A fitted model's guesses for materials that may not exist

With ML-r²SCAN, we obtain for an Y2AgAu2(103) slab (#71) a r2SCAN Ead(OH) of -2.17 eV. With an ML model of the study of adsorption in HSE06 (starting from r2SCAN's structures), we obtain for a LuNi2Ge2(103) slab (#139) a H adsorption energy (HSE06) of -0.06 eV. Calculations on a MgCd4Te3S2(10-1) slab (#13) with ML-RPBE yield an E_ads of OH (RPBE) of 0.91 eV. Calculations on a Ba4Sr8P6N3(011) slab (#25) with ML-r²SCAN yield a r2SCAN Ead(CO) of -1.69 eV. Calculations on a CaOs2N(100) slab (#12) with an ML model of the study of adsorption in HSE06 (starting from r2SCAN's structures) yield a HSE06 adsorption energy of CO of -1.96 eV. With ML-r²SCAN, we obtain for the (001) surface of SrRhSb (C2/m) a ΔE_H* (r2SCAN) of -0.35 eV. Calculations on a Dy5Co2Te2(100) slab (#64) with ML-r²SCAN yield a ΔE_H* (r2SCAN) of -0.79 eV. Calculations on the (22-1) surface of Ag2CdSnGe2Se2 (C2) with an ML model of the study of adsorption in HSE06+D4 (starting from r2SCAN's structures) yield a F* adsorption energy ΔE_ads (hybrid DFT, HSE06+D4) of -0.54 eV. With ML-RPBE, we obtain for a CaNi2SiP(102) slab (#129) a RPBE adsorption energy of H of -0.38 eV. Calculations on a SrAlPbO6(201) slab (#67) with ML-RPBE yield a RPBE adsorption energy of N of 1.14 eV. With an ML model of the study of adsorption in HSE06 (starting from r2SCAN's structures), we obtain for a Cr3SiB4(103) slab (#47) a HSE06 adsorption energy of OH of -0.79 eV. With ML-RPBE, we obtain for the (110) surface of CaLa2CBi (P4/mmm) an E_ads of OH (RPBE) of -2.08 eV.